## MnPd7 in Fm-3m, (111) surface
ML-RPBE results
S adsorption energy (RPBE): -1.43 eV